# Machine-learning estimates for possibly hypothetical materials (not simulated directly)

Nb8SrO14 (space group #55), point defect H(i) by an ML model of the study of a defect (r2SCAN, against HSE06's band edges) (remark: further charges may be stable) → defect formation energy E_f (E_F at midgap, most favorable chemical potentials) 0.0 eV
Mg5P4O15 (10-13) (space group #150) by ML-r²SCAN → E_surf 0.9 J m⁻²
VPd2Mg (space group #123) by ML-r²SCAN → shear modulus of elasticity 59 GPa
amorphous Si50Al27Mg23 oxide by ML-r2SCAN+rVV10 (remark: a learned potential made the glass) → material density 2.7 g/cm^3